Approximate values: calculated results with some random noise added.

The approximate r2SCAN prediction for the energy relative to the main interface site (in place of Si, in the first atomic layer of Si) of B in place of Ge or Si at the interface of Si0.5Ge0.5 on Si(111) (1.95×10¹⁴ per cm²) (remark: the alloy is an ordered stand-in) is about 0.18 eV.
The hole barrier from the first layer into the second that approximate HSE06 + SOC assigns to Si0.34375Ge0.65625/Si0.5625Ge0.4375 on Si0.5Ge0.5(001) is about 0.35 eV.
Approximate HSE06 | Te vacancy in ZnTe (F-43m) (remark: v_Te can rearrange into a lower defect) | metastable transition level below conduction band (+2/+1) | about 0.59 eV
At the approximate HSE06 level, the binding energy (positive if they attract) (between neutral defects) for Bi at a substitutional site next to C at a substitutional site (Bi$_{Si}$–C$_{Si}$) in c-silicon is about 0.9 eV.
For the valence band offset (Ge less Si) of the Ge/Si(001) heterojunction, approximate HSE06 yields about 0.84 eV.
The entry for the interface between amorphous Be$_{0.8}$Si$_{0.2}$O$_{1.2}$ and WS$_{2}$ monolayer (remark: a learned potential made the glass; this method failed its lab check) records the approximate r2SCAN with hybrid band edges electron barrier as 2.99 eV.
